These calculated values have been blurred a little, so none is exact

compound  case  theory  migration barrier (in all three dimensions) [eV]
GaSb  diffusing He interstitials [0], zinc-blende  approximate r2SCAN  0.62